Q: What does ML-r²SCAN give for C14H12F2MgO6 (P2_1/c)?
A: The shear modulus μ is 8.2 GPa.

Task: estimate the ML-r2SCAN+rVV10 result for amorphous In64Nb36 oxide (remark: a learned potential made the glass).
Answer: formation energy E_f -2.27 eV/atom

Task: estimate the ML-r²SCAN result for Ba2Ag5Al5 (Amm2).
Answer: unscreened plasma frequency 2.69 eV

Q: What does an ML model of the study of a defect (r2SCAN, against HSE06's band edges) give for Fe on Ge's site in ZrGeO4 (P42cm) (remark: further charges may be stable)?
A: The E_f(defect) at EF = (EV + EC)/2 for the most favorable chemical potentials is 0.22 eV.